1. AgHgSeI (Pmma), (001) surface: ML-r2SCAN+rVV10 ionisation energy 5.9 eV
2. LuSnSe3 (No. 163), (0001) face: ML-r2SCAN+rVV10 ionisation energy 6.1 eV
3. GeTeSe4 (No. 1), (11-1) face: ML-r2SCAN+rVV10 ionisation energy 5.6 eV
4. C7H6CuN5 (No. 4), (101) face: ML-DFT-r2SCAN ionisation energy 4.8 eV
5. BaY2Si3O10 (No. 2), (010) face: ML-r2SCAN+rVV10 ionisation energy 6.1 eV
6. V7S13 (No. 146), (11-20) face: ML-DFT-r2SCAN ionisation energy 5.7 eV
7. RbLiHgS2 (No. 119), (114) face: ML-r2SCAN+rVV10 ionisation energy 4.7 eV
8. SrAcGaPdO6 (No. 11), (111) face: ML-DFT-r2SCAN ionisation energy 5.7 eV